## CdNa2F4 (#227)
ML-r2SCAN meta-GGA results
hole effective mass: 5 m0

## NbCs2O2Cl4 (#139)
ML-r2SCAN meta-GGA results
hole effective mass: 4 m0

## Cu3Ta7O19 (P63)
ML-r2SCAN+rVV10 results
hole effective mass: 6 m0

## Cs2KYF6 (Pm-3)
ML-r2SCAN meta-GGA results
hole effective mass: 12 m0

## NdCaCsF6 (#174)
ML-r2SCAN meta-GGA results
hole effective mass: 11 m0

## NiGeNbO6 (#15)
ML-r2SCAN meta-GGA results
hole effective mass: 2.2 m0

## CuSnCsS2 (#13)
ML-r2SCAN+rVV10 results
hole effective mass: 1.3 m0

## ScPmSiO5 (#15)
ML-r2SCAN meta-GGA results
hole effective mass: 2.3 m0

## Y3DyLa2O15 (#2)
ML-r2SCAN meta-GGA results
hole effective mass: 3.1 m0

## C13H12Br2S4OZn (P-1)
ML-r2SCAN+rVV10 results
hole effective mass: 8 m0

## BiNiCr2Nb5O17 (#12)
ML-r2SCAN+U results
hole effective mass: 13 m0

## C14H11BrO2S (#4)
ML-r2SCAN+rVV10 results
hole effective mass: 8 m0